Properties predicted by machine learning for known or invented materials.

- VCuAl2 in P4/mmm, #123: ML-DFT-r2SCAN reflectivity (633 nm) 51 %
- NpBrClF in R3m: ML-DFT-HSE06 estimated direct band gap 3.6 eV
- MgTe/Al0.375Ga0.625As0.375Sb0.625 interface, strained to GaSb (001): ML-HSE06 + SOC estimated band gap Eg of the second layer 0.8 eV
- Sr2Li2Sb2P in C2/m, #12: ML-r²SCAN+rVV10 minimum plasma frequency 0.7 eV
- La6Mn8V4Si5 in P3, #143: ML-DFT-r2SCAN vm 2.9 km/s
- Zr2Ti12GeRu9 in I4/mmm: ML-DFT-r2SCAN DOS at EF with SOC 0.38 per eV per atom
- Ca5MgZnSb36Ir12 in Im-3, #204: ML-DFT-r2SCAN interband contribution to ε2 at 0.5 eV 22
- VGeBi2Pd8 in Imm2: ML-DFT-r2SCAN Q_LSP (−ε′/ε″) at 633 nm 0.2
- FrInCl6 in R-3: ML-DFT-r2SCAN elastic stiffness constant C12 7 GPa
- La2Pt2Cu in C2/m: ML-DFT-r2SCAN ρλ figure of merit along the worst transport axis 29 ×10⁻¹⁶ Ω m²
- interface between Zr3Cu4Si2 and O-terminated diamond(110): ML-r²SCAN with HSE06 band edges (remark: this method failed a lab check) φBp 2.0 eV
- MoVAl4 in F-43m, #216: ML-DFT-r2SCAN D_calc 4.7 g/cm3